Crystal & Symmetry & Method & Remark & Highest phonon wavenumber at q = 0 (without LO–TO splitting) [cm-1] \\
\hline
GaAlP2 & R3m & ML-r2SCAN+rVV10 & without LO-TO splitting & 444 \\
Ba16O15Te & Im-3m & ML-r2SCAN & without LO-TO splitting & 394 \\